Estimates for ideal, clean interfaces

* orthorhombic LaOS(111) covered by hexagonal WN(10-10): ML-estimated r²SCAN+rVV10 (remark: this method failed a lab check: work of separation) interfacial work of separation 0.81 J/m2
* F-43m CdTe(110) on P63/mmc GaSe(0001): ML-estimated r²SCAN+rVV10 interfacial work of separation 0.19 J/m2
* cubic RbF(100) covered by orthorhombic Cu2SnTe3(010): ML-estimated r²SCAN+rVV10 (remark: this method failed a lab check: work of separation) interfacial work of separation 0.19 J/m2
* cubic GeTe(110) covered by tetragonal La2O2Te(103): ML-estimated r²SCAN+rVV10 interfacial work of separation 0.54 J/m2
* Pnma LaLuO3(100) on Pnma CaSnO3(010): ML-estimated r²SCAN+rVV10 interfacial work of separation 1.65 J/m2
* cuprite Cu2O(111) covered by rhombohedral Pt3Te4(0001): ML-estimated r²SCAN+rVV10 (remark: this method failed a lab check: work of separation) interfacial work of separation 0.89 J/m2
* cubic KTaO3(110) covered by hexagonal Sc5Si3(10-10): ML-estimated r²SCAN+rVV10 (remark: this method failed a lab check: work of separation) interfacial work of separation 2.29 J/m2
* Fm-3m PbSe(111) on F-43m SiC(110): ML-estimated r²SCAN+rVV10 interfacial work of separation 1.12 J/m2
* palmierite-type Ba3P2O8(0001) covered by orthorhombic RuB2(001): ML-estimated r²SCAN+rVV10 (remark: this method failed a lab check: work of separation) interfacial work of separation 1.36 J/m2
* trigonal Ta2C(01-11) covered by delafossite PtCoO2(0001): ML-estimated r²SCAN+rVV10 interfacial work of separation 5.85 J/m2
* cubic ZnSe(110) covered by L21 Co2MnAl(110): ML-estimated r²SCAN+rVV10 (remark: this method failed a lab check: work of separation) interfacial work of separation 1.5 J/m2
* AgMg(110) bonded to MoSi-ended Mo3Si(001): ML-estimated r²SCAN+rVV10 (remark: this method has passed no lab check, and failed one on pairs that react) interfacial work of separation 2.51 J/m2
* hexagonal ScB2(10-11) covered by cubic YB12(110): ML-estimated r²SCAN+rVV10 interfacial work of separation 3.76 J/m2
* I41/amd ScVO4(101) on P63/mmc InSe(0001): ML-estimated r²SCAN+rVV10 interfacial work of separation 0.35 J/m2
* orthorhombic Ag2GeO3(011) covered by cubic CdTe(110): ML-estimated r²SCAN+rVV10 interfacial work of separation 1.2 J/m2
* tetragonal AgIn5Se8(001) covered by orthorhombic CaAg(001): ML-estimated r²SCAN+rVV10 (remark: this method failed a lab check: work of separation) interfacial work of separation 1.53 J/m2
* rhombohedral As(0001) covered by bcc Na(111): ML-estimated r²SCAN+rVV10 interfacial work of separation 0.65 J/m2
* hexagonal AuSn(0001) covered by monoclinic TaSb2(20-1): ML-estimated r²SCAN+rVV10 interfacial work of separation 1.69 J/m2
* trigonal Ag2F(01-11) covered by A15 Cr3Si(110): ML-estimated r²SCAN+rVV10 interfacial work of separation 3.25 J/m2
* orthorhombic SrZnO2(001) covered by cubic BAs(111)A: ML-estimated r²SCAN+rVV10 interfacial work of separation 2.67 J/m2
* cubic BaS(100) covered by trigonal La2O2S(01-11): ML-estimated r²SCAN+rVV10 interfacial work of separation 0.48 J/m2
* zircon-type GdVO4(100) covered by hexagonal Cr2AlC(0001): ML-estimated r²SCAN+rVV10 (remark: this method failed a lab check: work of separation) interfacial work of separation 1.78 J/m2
* I4/mcm Mo2B(001) on I-42m Cu2CdSnS4(001): ML-estimated r²SCAN+rVV10 (remark: this method failed a lab check: work of separation) interfacial work of separation 3.19 J/m2
* rhombohedral RbTmS2(10-11) covered by tetragonal SrTiN2(001): ML-estimated r²SCAN+rVV10 interfacial work of separation 0.54 J/m2